Approximate values from a learned model for real and hypothetical materials (not simulated directly).

Task: estimate the ML-r2SCAN and r2SCAN+rVV10 result for Ag3CsRb2Sb2 (R-3m, No. 166).
Answer: highest LO frequency of the IR-active modes 194 1/cm